A fitted model's guesses for real and hypothetical materials.

Within an ML model of the study of adsorption in HSE06+D4 (starting from r2SCAN's structures), a Bi3ScO6(21-31) slab [R-3] is found to have a ΔE_ads of F (HSE06-D4) of 0.7 eV.